Machine-learning estimates, not calculations

{"formula": "CoO(100) [Fm-3m]/Na3AgO2(110) [Ibam] interface", "xc": "surrogate r2SCAN+rVV10", "interfacial work of separation [J/m²]": 1.13}
{"formula": "HfRu(111) [Pm-3m]/GaN(110) [F-43m] interface", "xc": "surrogate r2SCAN+rVV10", "remark": "this method failed a lab check: work of separation", "interfacial work of separation [J/m²]": 2.88}
{"formula": "Co2FeAl(100) [Fm-3m]/MoS2(0001) [R3m] interface", "xc": "surrogate r2SCAN+rVV10", "remark": "this method failed a lab check: work of separation", "interfacial work of separation [J/m²]": 1.97}
{"formula": "Cu(110) [Fm-3m]/Ti9Se2(100) [Pbam] interface", "xc": "surrogate r2SCAN+rVV10", "interfacial work of separation [J/m²]": 3.76}
{"formula": "Nb3B4(001) [Immm]/TaAs(103) [I41md] interface", "xc": "surrogate r2SCAN+rVV10", "interfacial work of separation [J/m²]": 3.77}
{"formula": "YN(100) [Fm-3m]/Si3Ge(110) [P-4m2] [diamond structure (100)] interface", "xc": "surrogate r2SCAN+rVV10", "interfacial work of separation [J/m²]": 1.6}
{"formula": "Ag(001) deposited on MoN-terminated MoN(11−20)", "xc": "surrogate r2SCAN+rVV10", "remark": "this method has passed no lab check, and failed one on pairs that react", "interfacial work of separation [J/m²]": 2.24}
{"formula": "SrMg(110) [Pm-3m]/TaGe2(0001) [P6222] interface", "xc": "surrogate r2SCAN+rVV10", "interfacial work of separation [J/m²]": 1.89}
{"formula": "Nb2C(011) [Pnma]/Ti2InN(0001) [P63/mmc] interface", "xc": "surrogate r2SCAN+rVV10", "interfacial work of separation [J/m²]": 3.66}
{"formula": "P42/mnm MoO2(001) on I4/m Ta4N5(001)", "xc": "surrogate r2SCAN+rVV10", "interfacial work of separation [J/m²]": 2.67}
{"formula": "NbAs2(001) [C2/m]/SrSn(001) [Cmcm] interface", "xc": "surrogate r2SCAN+rVV10", "interfacial work of separation [J/m²]": 1.8}
{"formula": "Fm-3m Au(100) on F-43m GaP(110)", "xc": "surrogate r2SCAN+rVV10", "remark": "this method failed a lab check: work of separation", "interfacial work of separation [J/m²]": 1.52}
{"formula": "RbErO2(10-14) [R-3m]/Sr3BiN(110) [Pm-3m] interface", "xc": "surrogate r2SCAN+rVV10", "interfacial work of separation [J/m²]": 0.66}
{"formula": "Pb(100) [Fm-3m]/AgInSe2(103) [I-42d] interface", "xc": "surrogate r2SCAN+rVV10", "remark": "this method failed a lab check: work of separation", "interfacial work of separation [J/m²]": 0.67}
{"formula": "CaO(100) [Fm-3m]/RbCl(100) [Fm-3m] interface", "xc": "surrogate r2SCAN+rVV10", "interfacial work of separation [J/m²]": 0.37}
{"formula": "Na(100) [Im-3m]/BaHI(001) [P4/nmm] interface", "xc": "surrogate r2SCAN+rVV10", "remark": "this method failed a lab check: work of separation", "interfacial work of separation [J/m²]": 0.15}